formula, space group, theory, distance to the next conduction band of its spin [eV]
RbGd2Ag3S5, Cmcm, ML-r2SCAN+rVV10, 0.17
K4AlFeO6, C2, ML-r2SCAN+U, 0.10
Bi1 Mn1 O4 V1, "Cmcm, #63", ML-r2SCAN+U, 0.07
Ce2 Na3 S12 Ta3, "P21/c, #14", ML-DFT (r2SCAN), 0.00
SrMnCl5, Cc, ML-r2SCAN+U+rVV10, 0.10
Ge1 Mn1 O2, "P21, #4", ML-r2SCAN+U, 0.20
Cl8 Hg2 Mn1 Rb1, "P-1, #2", ML-r2SCAN+U+rVV10, 1.59
Sr2MgMoO6 double perovskite, "P21/c, #14", ML-DFT (r2SCAN), 0.03
In1 Mg1 O4 V1, "P41, #76", ML-DFT (r2SCAN), 0.00
Bi3 In4 Np1 S8, "Cccm, #66", ML-r2SCAN+rVV10, 0.10
Mg1 Nb4 O12 V1, "I4, #79", ML-r2SCAN+U, 0.04
Bi1 Cu1 Mo2 O12 Sr1, "C2, #5", ML-DFT (r2SCAN), 0.10
RbCuGaF6, C2, ML-DFT (r2SCAN), 2.97
Gd4Au2S9, Pbcn, ML-DFT (r2SCAN), 0.05
Cr1 Gd1 O6 Se1, "P-31c, #163", ML-r2SCAN+U, 0.04
F6 Ga1 Ni1 Pd1, "P-31c, #163", ML-r2SCAN+U, 0.02